Surrogate-model predictions

Compound, Method, Remark, Work of separation [J m⁻²]
film of orthorhombic HfSi2(010) on tetragonal TaAs(001), ML-predicted r²SCAN+rVV10, -, 4.4
film of tetragonal Rb2HgO2(001) on cubic Xe(100), ML-predicted r²SCAN+rVV10, -, 0.1
film of cubic MgAu(111) on cubic GaAs(111)A, ML-predicted r²SCAN+rVV10, this method failed a lab check: work of separation, 1.6
film of cubic V3Sb(110) on cubic Ge(111), ML-predicted r²SCAN+rVV10, this method failed a lab check: work of separation, 4.3
CaZrO3(001) covered by K(110), ML-predicted r²SCAN+rVV10, this method failed a lab check: a work of adhesion's change between two substrates, 0.5
RuO2(100) covered by Cd(0001), ML-predicted r²SCAN+rVV10, "this method has passed no lab check, and failed one on pairs that react", 1.1
film of cubic BaNbO3(100) on fcc Au(110), ML-predicted r²SCAN+rVV10, -, 1.8
film of monoclinic Ga4GeO8(001) on monoclinic Gd3BiO3(100), ML-predicted r²SCAN+rVV10, -, 1.4